At the ML-r²SCAN+rVV10 level, Fm-3m Ag(111) on P2/c YTaO4(001) shows an interface dipole of 0.36 eV.
According to ML-r²SCAN+rVV10, a Cd2GeAs4(001)/InGaAs2(100) [zincblende (110)] junction has an interface dipole of -0.05 eV.
At the ML-r²SCAN+rVV10 level, a CuAl2(110)/SrTiO3(100) junction shows an interface dipole of 0.67 eV.
According to ML-r²SCAN+rVV10, a Cu(100)/CaGeN2(001) junction has an interface dipole of 0.83 eV.
At the ML-r²SCAN+rVV10 level, a Cu2WS4(001)/trigonal SiO2(01-11) junction shows an interface dipole of -1.26 eV.
At the ML-r²SCAN+rVV10 level, a Ta2O5(100)/MoSe2(0001) junction shows an interface dipole of 0.21 eV.
At the ML-r²SCAN+rVV10 level, a P(010)/Cu2ZnSiS4(010) junction shows an interface dipole of -0.12 eV.
According to ML-r²SCAN+rVV10, a SiC2N4(100)/InN(11-20) junction has an interface dipole of 1.75 eV.
At the ML-r²SCAN+rVV10 level, Pm-3m Ti3AlN(110) on Pnma SnSe(100) shows an interface dipole of -0.28 eV.
According to ML-r²SCAN+rVV10, a Xe(100)/AgAlSe2(101) junction has an interface dipole of -0.21 eV.
According to ML-r²SCAN+rVV10, a KMgF3(110)/CdSnAs2(110) junction has an interface dipole of -0.65 eV.
According to ML-r²SCAN+rVV10, a MnTe(0001)/La2Hf2O7(110) junction has an interface dipole of 0.39 eV.
According to ML-r²SCAN+rVV10, Pm-3m VTc(111) on I41/amd LuVO4(100) has an interface dipole of -0.65 eV.
According to ML-r²SCAN+rVV10, a BeF2(10-11)/GeS(001) junction has an interface dipole of 0.96 eV.
At the ML-r²SCAN+rVV10 level, a Ni3Se2(01-12)/HfTiO4(110) [P-1] [baddeleyite (110)] junction shows an interface dipole of 0.44 eV.
According to ML-r²SCAN+rVV10, a SrTiN2(001)/InP(110) junction has an interface dipole of -2.35 eV.
According to ML-r²SCAN+rVV10, Fm-3m Al(110) on P3221 SiO2(10-10) has an interface dipole of -1.72 eV.
According to ML-r²SCAN+rVV10, a Pd(100)/PbTe(100) junction has an interface dipole of 0.91 eV.
At the ML-r²SCAN+rVV10 level, a LiC(011)/CsBr(110) junction shows an interface dipole of 0.46 eV.
At the ML-r²SCAN+rVV10 level, a Rb2P3(001)/Ca4Sb2O(001) junction shows an interface dipole of -1.24 eV.
According to ML-r²SCAN+rVV10, P-6m2 WN(10-10) on P21/c PrCuS2(001) has an interface dipole of 0.34 eV.
At the ML-r²SCAN+rVV10 level, a ZrCoBi(110)/BP(110) junction shows an interface dipole of -1.58 eV.
At the ML-r²SCAN+rVV10 level, I4/mcm TiSb2(101) on P21/c HfO2(11-1), fit 2 shows an interface dipole of 0.55 eV.
According to ML-r²SCAN+rVV10, a tetragonal BaTiO3(110)/SrWO4(001) junction, fit 2 has an interface dipole of 0.10 eV.